Within ML-r2SCAN+rVV10, SrIrCl6 (C2/c) is found to have a plasma frequency of 0.76 eV.
SnSc4Se6 (Cmcm) was studied in ML-r2SCAN+rVV10, where its plasma frequency equals 2.00 eV.
Ca₃Mg₇Zn₄ (Pmm2, no. 25) was studied in ML-r2SCAN, where its plasma frequency equals 4.65 eV.
Within ML-r2SCAN, La₂BaIn (Imm2, no. 44) is found to have a plasma frequency of 2.45 eV.
ScZr₃Zn₈ (P3m1, no. 156) was studied in ML-r2SCAN, where its plasma frequency equals 3.01 eV.
Within ML-r2SCAN, PdGe₄ (P3₁21, no. 152) is found to have a plasma frequency of 3.09 eV.
Within ML-r2SCAN, ThTi₂ (I4₁/amd, no. 141) is found to have a plasma frequency of 3.01 eV.
Within ML-r2SCAN, Ba₂CuSc₃Ga₄ (P-4m2, no. 115) is found to have a plasma frequency of 2.40 eV.
Sr₈AgGa₂ (Cm, no. 8) was studied in ML-r2SCAN, where its plasma frequency equals 1.36 eV.
Ge₆CoZn (R-3m, no. 166) was studied in ML-r2SCAN, where its plasma frequency equals 3.50 eV.
Cr₃Ga₂Cu₂SiTe (I4mm, no. 107) was studied in ML-r2SCAN, where its plasma frequency equals 2.64 eV.
VNi₁₂Ge₃ (P4/mmm, no. 123) was studied in ML-r2SCAN, where its plasma frequency equals 1.89 eV.
Within ML-r2SCAN, CrMn₂Pt (I4/mmm, no. 139) is found to have a plasma frequency of 4.14 eV.
Within ML-r2SCAN, SrCu₆Zn₅ (P-3m1, no. 164) is found to have an intraband plasma energy at the r2SCAN level of 6.10 eV.
Ta₄Mn₇V₃MoW (P-6m2, no. 187) was studied in ML-r2SCAN, where its plasma frequency equals 2.18 eV.
Within ML-r2SCAN, SrCa₂Cu₉ (R-3m, no. 166) is found to have a plasma frequency of 4.31 eV.
Within ML-r2SCAN, CoIr3 (I4/mmm) is found to have a plasma frequency of 5.75 eV.
Within ML-r2SCAN, Ba₂ZnIn (Fm-3m, no. 225) is found to have a plasma frequency of 4.04 eV.
NbMn₃Rh₁₂ (P4/mmm, no. 123) was studied in ML-r2SCAN, where its plasma frequency equals 4.37 eV.
Sc3Os2Si4 (C2/c) was studied in ML-r2SCAN, where its plasma frequency equals 1.95 eV.
Ga28Cu4IrPd4Rh7 (R3) was studied in ML-r2SCAN+rVV10, where its plasma frequency equals 3.43 eV.
Within ML-r2SCAN, Hf₃ThNbReW₂ (P4/mmm, no. 123) is found to have a plasma frequency of 5.08 eV.
BaIrGa₃ (Pm-3m, no. 221) was studied in ML-r2SCAN, where its plasma frequency equals 2.29 eV.
Mg₅Ga₂Sn (I4/mcm, no. 140) was studied in ML-r2SCAN, where its plasma frequency equals 4.92 eV.